Estimates for ideal, clean interfaces

{"compound": "P4/nmm ZrSiS(001) on C2221 Y3TaO7(100)", "method": "ML-r2SCAN+rVV10", "remark": "this method failed a lab check: work of separation", "W_sep [J/m²]": 0.6}
{"compound": "CdCl2(0001)/CaSO4(001)", "method": "ML-r2SCAN+rVV10", "W_sep [J/m²]": 0.2}
{"compound": "YNiSb(110)/La2Hf2O7(110)", "method": "ML-r2SCAN+rVV10", "W_sep [J/m²]": 1}
{"compound": "Ag2F(01-11)/AgAlTe2(101)", "method": "ML-r2SCAN+rVV10", "remark": "this method failed a lab check: work of separation", "W_sep [J/m²]": 0.9}
{"compound": "Mo5Si3(100)/TiGa3(101)", "method": "ML-r2SCAN+rVV10", "W_sep [J/m²]": 3.7}
{"compound": "Zr(0001) on SrSnO3(001) (orthorhombic perovskite structure)", "method": "ML-r2SCAN+rVV10", "remark": "this method failed a lab check: a work of adhesion's change between two substrates", "W_sep [J/m²]": 4.6}
{"compound": "Cu(111)/LaGaO3(120) interface", "method": "ML-r2SCAN+rVV10", "remark": "this method failed a lab check: a work of adhesion's change between two substrates", "W_sep [J/m²]": 1.1}
{"compound": "TaN(10-11) [P-6m2]/CdF2(111)", "method": "ML-r2SCAN+rVV10", "remark": "this method failed a lab check: work of separation", "W_sep [J/m²]": 2.6}
{"compound": "AlF3(01-12)/MgV2O6(001)", "method": "ML-r2SCAN+rVV10", "W_sep [J/m²]": 0.6}
{"compound": "ScF3(100)/SrTiO3(100)", "method": "ML-r2SCAN+rVV10", "W_sep [J/m²]": 0.6}
{"compound": "Pm-3m LuPd(110) on P6/mmm SrPd5(0001)", "method": "ML-r2SCAN+rVV10", "W_sep [J/m²]": 4}
{"compound": "Pb(100)/FeP2(101)", "method": "ML-r2SCAN+rVV10", "remark": "this method failed a lab check: work of separation", "W_sep [J/m²]": 1.3}
{"compound": "CuAl2(110)/AgYTe2(101)", "method": "ML-r2SCAN+rVV10", "remark": "this method failed a lab check: work of separation", "W_sep [J/m²]": 1}
{"compound": "LiBr(100)/Rh2O3(100)", "method": "ML-r2SCAN+rVV10", "W_sep [J/m²]": 1.6}
{"compound": "Nb3S4(11-20)/Cu(111)", "method": "ML-r2SCAN+rVV10", "W_sep [J/m²]": 1.3}
{"compound": "ScPd3(111)/SrNiF6(11-20)", "method": "ML-r2SCAN+rVV10", "remark": "this method failed a lab check: work of separation", "W_sep [J/m²]": 3}